amorphous germanium-silicon-arsenic-selenium (34 at.% Ge, 5 at.% Si, 18 at.% As and 43 at.% Se) was studied in ML-HSE06 (remark: a learned potential made the glass), where its predicted energy gap excluding band tails equals 1.83 eV.
Within ML-r2SCAN, the Mg_Au + Au_Mg antisite pair in monoclinic MgAu10 in #12 (charge: 0) is found to have a swap energy ΔE_swap for two nearby atoms of 0.08 eV.
Re(0001) on WO2(111) (tugarinovite structure) was studied in ML-r2SCAN+rVV10 (remark: this method failed a lab check), where its separation work equals 2.43 J m-2.
Within ML-r2SCAN, the (001) surface of tetragonal NbCo4P2 in #136 is found to have a surface formation energy of 2.29 J m-2.
Within ML-r2SCAN+rVV10 with HSE06 band edges, Pm-3m BaSnO3(110) on P-3m1 CaCd2As2(10-11) is found to have a band offset VBM(BaSnO3) − VBM(CaCd2As2) of -3.08 eV.
orthorhombic Pb(OH)I in #62 was studied in ML-r2SCAN, where its static k value equals 26.5.
Within ML-r2SCAN, the (001) surface of orthorhombic InSe2 in #61 is found to have an IP of 5.57 eV.
the Be3Cr/a-HfO2 interface was studied in ML-r2SCAN (remark: a learned potential made the glass), where its work of adhesion W_ad for rigid separation equals 3.25 J m-2.
rhombohedral Ca2Ni6IrSi in #148 was studied in ML-r2SCAN, where its plasma frequency ω_p equals 2.48 eV.
The (0001) surface of rhombohedral LiCrF6 in #148 (from the bulk band edges) was studied in ML-r2SCAN, where its IP equals 9.17 eV.
amorphous Si71Ge29 oxynitride with 12% N was studied in ML-r2SCAN+rVV10 (remark: a learned potential made the glass), where its energy of formation ΔE_f equals -2.35 eV atom⁻¹.
Within ML-HSE06+D3, tetragonal Al27Sn2Hg2As4P27 in #136 is found to have a predicted VBM–CBM gap of 1.77 eV.
Within ML-r2SCAN+rVV10, Zn3CdSe4 in P-43m (at 300 K) is found to have a lattice contribution to thermal conductivity in the isotopically pure limit of 8.5 W/m·K.
rhombohedral In7ReO12 in #148 was studied in ML-r2SCAN, where its ρ(300 K) equals 51 uOhm cm.
Cd2CaGeO in Imma was studied in ML-r2SCAN+rVV10, where its shear modulus G equals 33.1 GPa.
Within ML-r2SCAN, monoclinic SrCa4MnAl in #10 is found to have a K_0 of 22.0 GPa.
SrNdFe2O5 in Pmma was studied in ML-r2SCAN+U and PBEsol+U, where its static k value equals 26.7.
Within ML-r2SCAN, the crystalline Ti3Ag/a-HfO2 interface (remark: a learned potential made the glass; this method failed a lab check) is found to have an effective work function (EWF) of 3.65 eV.
The (11-20) surface of rhombohedral Zn3BeTe4 in #160 was studied in ML-r2SCAN, where its IP equals 5.44 eV.
orthorhombic MgZn7Cd21Se29 in #58 was studied in ML-r2SCAN, where its K_0 equals 53 GPa.
Within ML-r2SCAN, amorphous Nb-Sn-Hf-Zr-O (cation ratio Nb:Sn:Hf:Zr = 49:27:14:10) (remark: a learned potential made the glass) is found to have a static dielectric constant ε_0 of 19.0.
amorphous boron-phosphorus (35 at.% B and 65 at.% P) was studied in ML-r2SCAN (remark: a learned potential made the glass), where its mass per unit volume equals 3.72 g cm⁻³.
The (11-1) surface of monoclinic WGe2O6 in #15 (from the bulk band edges) was studied in ML-r2SCAN+U, where its IP equals 6.55 eV.
Bi3Sb3S8Cl2 in P21/c was studied in ML-r2SCAN+rVV10, where its predicted VBM–CBM gap equals 1.74 eV.
AgFe3(SO4)2(OH)6 in R-3m was studied in ML-r2SCAN+U and HSE06, where its static k value equals 11.4.
Within ML-r2SCAN, the (112) surface of tetragonal LaAg2Ga2 in #139 is found to have an E_vac − E_F of 3.88 eV.
Within ML-r2SCAN, rhombohedral BaSr2MgTe4 in #166 is found to have an ion-clamped dielectric constant of 5.85.
Within ML-r2SCAN+rVV10, C12H12N2O4 in Cc is found to have a K_0 of 15.9 GPa.
Within ML-r2SCAN, hexagonal Y3AuGeS7 in #173 is found to have a predicted VBM–CBM gap of 2.12 eV.
Within ML-r2SCAN+rVV10, Au(111) on Li2CO3(001) (zabuyelite structure) (remark: this method failed a lab check) is found to have a separation work of 0.42 J m-2.
Hg0.625Mg0.375Te/Hg0.5Mg0.5Se0.125Te0.875 on CdTe(110) was studied in ML-HSE06 + spin-orbit coupling (remark: this method failed a lab check), where its band offset CBM(Hg0.5Mg0.5Se0.125Te0.875) − CBM(Hg0.625Mg0.375Te) equals 0.12 eV.
amorphous niobium-arsenic-selenium (6 at.% Nb, 22 at.% As and 72 at.% Se) was studied in ML-r2SCAN+rVV10 (remark: a learned potential made the glass), where its energy of formation ΔE_f equals -0.08 eV atom⁻¹.